These calculated values have been blurred a little, so none is exact.

Note that the approximate HSE06 with spin–orbit coupling electron barrier from the first layer into the second for the ZnxMg1−xSe (x = 0.8125)/HgxMg1−xS (x = 0.25) heterojunction on Zn0.8125Mg0.1875Se(001) is -0.24 eV.
Note on Mo migration by the interstitial mechanism in Sc2O3 (Ia-3, bixbyite, charge +2, unpaired electrons: 2): migration barrier (in all three dimensions) with approximate r²SCAN is about 2.1 eV.
With the approximate HSE functional, the transition level above valence band (0/-1) for Mg on Sc's site next to N on O's site in cubic Sc2O3 (Ia-3) works out to 2.13 eV.
The predicted work of separation for the tetragonal Bi2OS2(001)/hexagonal Al5C3N(0001) interface, using approximate r²SCAN+rVV10, is about 0.5 J/m².
For Hf-site Ti in monoclinic hafnia (P21/c), the approximate r²SCAN transition level above valence band (-1/-2) is about 4.50 eV.
